Values estimated by a neural network (not first-principles results).

Compound & Symmetry & System & Functional & Surface formation energy [J/m^2] \\
\hline
Sr$_{6}$Bi$_{3}$O & Cmc2$_{1}$ & (010) surface plane & ML-r²SCAN+rVV10 & 0.5 \\